Values estimated by a neural network

crystal, theory, remark, electron barrier [eV]
"hcp Tl (0001) on top of tetragonal LaOF (001), fit 3", ML-r2SCAN+rVV10 with HSE06 band edges, this method failed a lab check, 2.96
monoclinic MoO2 (010) on top of cubic ZnS (110), ML-r2SCAN+rVV10 with HSE06 band edges, this method failed a lab check, 2.01